Estimates, from a fitted model

Table. ML-estimated formation enthalpy [eV/at.].
PrY4RhW2O15 is -3.07
intermetallic Mo0.35Pt1.65 is -0.18
intermetallic Ag2Au is -0.04
Ge3Os is -0.10
cobalt carbide Co5C is 0.06
LuFO is -4.18
Y2Sn2S7 is -1.36
Ni2Mn3SeO7 is -1.59